# A fitted model's guesses for materials that may not exist

At the ML-DFT (r2SCAN) level, PdAs2 on Si(001), with segregated Sn shows an interface energy per unit area of 0.7 J/m².